Note: every value here is a machine-learned estimate of the named method's result; none was calculated or measured. Some random noise has been added.

For a pair made of a substitutional Bi impurity at the N site and a N-site vacancy in boron nitride (#216), the pair binding energy (isolated defects minus complex) for neutral pair from neutral constituents expected from ML-hybrid DFT (HSE06) is 2.40 eV.
Next is the (O<sub>i</sub> + Ag<sub>i</sub>) complex in elemental silicon-I, where ML-hybrid DFT (HSE06) puts the binding energy (positive = bound) for neutral pair from neutral constituents at 0.53 eV.
For a system consisting of lithium oxide (111) covered first with 1.2e15 atoms/cm² of F and then with rhodium (111) (remark: this method failed a lab check: a work of adhesion's change between two substrates), the ML-r²SCAN+rVV10 work of separation is 0.6 J/m².
The ML-hybrid DFT (HSE06) binding energy (positive if they attract) (between neutral defects) for a complex of a Sn atom occupying a Ge lattice site and an O atom occupying a Si lattice site in zincblende SiGe (an ordered alloy) is 1.0 eV.
What does ML-DFT (r2SCAN) give for the relaxed interfacial work of separation of the bismuth (0001)/ruthenium diboride (110) stack with 13.7 atoms/nm² of H between the layers (remark: not checked against measurements)? 0.0 J/m².
For platinum (111) bonded to rutile-structured titanium dioxide (110) with Mg at 1/2 monolayer coverage in between (remark: this method failed a lab check: a work of adhesion's change between two substrates), the ML-r²SCAN+rVV10 work of separation after relaxation is 2.6 J/m².
Density functional theory with ML-DFT (r2SCAN) puts the separation energy per unit area (after relaxation, impurity kept on the side that minimizes the energy) for the interface between iron (110) and Co-terminated cobalt monosilicide (111) containing N at an areal density of 6.0 nm^-2 (remark: not checked against measurements) at 2.8 J/m².
Within the ML-hybrid DFT (HSE06) approximation, the pairing energy (neutral pair from neutral constituents, energy cost of separating the pair) for the vacancy–Sb complex (V_{Zn}–Sb_{Zn}) in cubic ZnSe takes the value about 2.9 eV.
Next is the Ag_B–V_As center in cubic BAs (F-43m), where ML-hybrid DFT (HSE06) puts the complex binding energy for neutral pair from neutral constituents (energy cost of separating the pair) at about 3.9 eV.
For reference, the ML-hybrid DFT (HSE06) pair binding energy for neutral pair from neutral constituents (energy released on pairing) for the Pt_i–Ti_Ga pair in gallium antimonide (GaSb) is 1.3 eV.
Note on interstitial Au at the junction of V<sub>3</sub>Ge and silicon (111) (remark: an idealized interface): dopant segregation energy with ML-DFT (r2SCAN) is -2.1 eV.
Turning to a single Au interstitial at the plane of contact between ZrW<sub>2</sub> and silicon (100) (remark: an idealized interface), the ML-DFT (r2SCAN) energy of segregation (dopant at the optimal interface site minus dopant in the semiconductor) amounts to about -2.9 eV.
The Eb for neutral pair from neutral constituents (isolated defects minus complex) for the Bi–Ta complex (Bi_Ge–Ta_Ge) in diamond-cubic germanium (Fd-3m), according to ML-hybrid DFT (HSE06), is 0.2 eV.
ML-hybrid DFT (HSE06) | the H interstitial next to substitutional La on the Ge site (H_{i}–La_{Ge}) in zinc-blende SiGe (F-43m, modeled as an ordered alloy) | complex binding energy (neutral defects, energy cost of separating the pair) | 2.15 eV
Result for the boron–oxygen complex (B_i–O_Si) in zinc-blende Si0.5Ge0.5 (alloy in an ordered configuration), ML-hybrid DFT (HSE06) level, pairing energy (positive means attraction) for neutral pair from neutral constituents: 3.8 eV.
